# A fitted model's guesses for possibly hypothetical materials (not calculations)

[ML-r²SCAN] Na₂Ag₂NpS₆ (space group C2/m, monoclinic): electron effective mass m* = 5 m_0
[ML-r²SCAN+rVV10] amorphous W₀.₃₉Al₀.₃₅Zr₀.₂₆O₂.₂₁₅ (remark: a learned potential made the glass): E_form = -2.8 eV atom⁻¹
[ML-r²SCAN+rVV10] bilayer of ITeCl (remark: this method failed a lab check): work of separation = 0.24 J m-2
[ML-r²SCAN] interface between crystalline OsRh and a-HfO₂, interfacial oxygen 7 nm⁻² (remark: a learned potential made the glass): ideal work of separation with unrelaxed surfaces = 1.6 J m-2
[ML-HSE] CuPdSbSe3 (space group P212121): predicted bandgap = 1.0 eV
[ML-BEEF-vdW, on RPBE's structures] platinum silicide (space group Pnma, orthorhombic), (1 0 2) face: O adsorption energy (BEEF-vdW) = -0.6 eV
[ML-r²SCAN+rVV10] P212121 ZnO2H2(010) on Fm-3m HgF2(111) (remark: this method failed a lab check): work of separation = 1.2 J m-2
[ML-r²SCAN+rVV10] orthorhombic PdSi(101) deposited on rhombohedral KLaS₂(101̄4) (remark: this method failed a lab check): work of separation = 0.9 J m-2
[ML-r²SCAN with HSE06 band edges] Ga₂AsP(001) contacted by Ti₃Sb (remark: this method failed a lab check): n-type Schottky barrier = 1.0 eV
[ML-r²SCAN] Zr₂BiC (space group P6₃/mmc, hexagonal): plasma energy ħω_p = 5.3 eV
[ML-r²SCAN+rVV10] PdPtBr₆ (space group P3̄1m, trigonal): hole effective mass = 2.9 m_0
[ML-HSE] LaGaF₆ (space group Fm3̄m, cubic): electronic dielectric constant = 1.9
[ML-r²SCAN] GdPd₅ (space group F4̄3m, cubic): shear modulus G = 52 GPa
[ML-r²SCAN+rVV10] Ni(001) on V2C(111) (ζ-Fe2N structure) (remark: this method failed a lab check): work of separation = 4.3 J m-2
[ML-r²SCAN] SrCaMgAl (space group P4/mmm, tetragonal): plasma energy ħω_p = 4.4 eV
[ML-r²SCAN+rVV10] amorphous P₃₅S₂₉Se₃₆ (remark: a learned potential made the glass): E = 14 GPa